Neural-network predictions for possibly hypothetical materials (not first-principles results).

Hg3 O4 S3 (space group Cmc21, No. 36) was studied in ML-r2SCAN+rVV10, where its ∂Eg/∂p equals -47 meV/GPa.
Ba1 C2 F2 O6 Sr2 (space group Cmcm, No. 63) was studied in ML-r2SCAN, where its ∂Eg/∂p equals 4 meV/GPa.
Ac2 Mo4 O15 (space group P-1, No. 2) was studied in ML-r2SCAN, where its ∂Eg/∂p equals -6 meV/GPa.
Within ML-r2SCAN+U, As2 Ni1 O8 Sr1 (space group C2/m, No. 12) is found to have a ∂Eg/∂p of 15 meV/GPa.
Ag1 O6 Se2 W1 (space group P21/c, No. 14) was studied in ML-r2SCAN, where its ∂Eg/∂p equals -16 meV/GPa.
Within ML-r2SCAN, F7 Fe1 Li2 Mo1 O4 Sn1 (space group C2/c, No. 15) is found to have a ∂Eg/∂p of 3 meV/GPa.
Cs2Yb2TiSiO8 (space group Cc) was studied in ML-r2SCAN, where its ∂Eg/∂p equals 16 meV/GPa.
Within ML-r2SCAN+rVV10, Ba6 In3 La2 Te15 Y1 (space group Pmmn, No. 59) is found to have a ∂Eg/∂p of -46 meV/GPa.
O4 Sm1 W1 (space group P2/c, No. 13) was studied in ML-r2SCAN+U (remark: 4f levels left out), where its ∂Eg/∂p equals -4 meV/GPa.
Cd2BeIrO6 (space group R3) was studied in ML-r2SCAN, where its ∂Eg/∂p equals -9 meV/GPa.
Ag1 Bi1 F6 Hg1 (space group P3121, No. 152) was studied in ML-r2SCAN, where its ∂Eg/∂p equals -31 meV/GPa.
Co1 Mg1 O6 Te1 (space group P-31c, No. 163) was studied in ML-r2SCAN+U, where its ∂Eg/∂p equals -19 meV/GPa.
Within ML-r2SCAN+rVV10, C10H9NO2Se (space group P-1, No. 2) is found to have a ∂Eg/∂p of -125 meV/GPa.
Within ML-r2SCAN, CsBF4 (cesium tetrafluoroborate) (space group Pnma, No. 62) is found to have a ∂Eg/∂p of 203 meV/GPa.
Cd1 Cl5 In1 Sr1 (space group C2/c, No. 15) was studied in ML-r2SCAN+rVV10, where its ∂Eg/∂p equals -152 meV/GPa.
Ge1 Mo1 P6 Si1 (space group P1, No. 1) was studied in ML-r2SCAN+rVV10, where its ∂Eg/∂p equals -6 meV/GPa.
Br2 Na4 O1 (space group I4/mmm, No. 139) was studied in ML-r2SCAN, where its ∂Eg/∂p equals 100 meV/GPa.
Ag2GeF6 (silver hexafluorogermanate) (space group P42/mnm, No. 136) was studied in ML-r2SCAN, where its ∂Eg/∂p equals -46 meV/GPa.
F1 Mo1 S4 Tm1 (space group P21/c, No. 14) was studied in ML-r2SCAN (remark: 4f levels left out), where its ∂Eg/∂p equals -23 meV/GPa.
Within ML-r2SCAN, TlBa2PrCu2O7 (space group P4/mmm) (remark: 4f levels left out) is found to have a ∂Eg/∂p of 4 meV/GPa.
Within ML-r2SCAN+U, Cd1 Mn1 O6 Sc1 Y1 (space group Pnma, No. 62) is found to have a ∂Eg/∂p of 23 meV/GPa.
Dion–Jacobson RbNdTa2O7 (space group P4/mmm, No. 123) was studied in ML-r2SCAN (remark: 4f levels left out), where its ∂Eg/∂p equals 4 meV/GPa.
Within ML-r2SCAN, Be1 Ga2 S3 Se1 (space group P1, No. 1) is found to have a ∂Eg/∂p of 49 meV/GPa.